Values estimated by a neural network for real and hypothetical materials.

## Sn3O2 (space group C2), neutral vacant O site, O-rich
ML-r2SCAN meta-GGA results
ΔEf: 3.57 eV

## C30H36I2P2O4 (space group P-1)
ML-r2SCAN+rVV10 results
hole effective mass: 9.6 mₑ

## amorphous Al0.9Hf0.1O1.55 on monolayer WS2
ML-r2SCAN with hybrid band edges results
remark: a learned potential made the glass; this method failed a lab check
electron injection barrier: 1.88 eV

## (111)-oriented Ga3O4 surface (space group Pnnm), from the bulk band edges
ML-HSE06 hybrid DFT results
ionization potential: 6.96 eV

## rhombohedral Al2O3(01-12)/RbCaF3(100) heterojunction
ML-r2SCAN+rVV10 with HSE06 band edges results
VBM of Al2O3 relative to RbCaF3: 2.92 eV

## Mn2Au(001)/triclinic HfZrO4(110) [baddeleyite (110)], fit 3
ML-r2SCAN+rVV10 with HSE06 band edges results
remark: this method failed a lab check
electron Schottky barrier: 1.23 eV

## Zr9Mo4Se (space group P63/mmc), neutral vacant Se site, Se-rich
ML-r2SCAN meta-GGA results
ΔEf: 4.20 eV

## CaZn2Sb2 (space group Cm)
ML-HSE06+SOC results
hole effective mass: 0.206 mₑ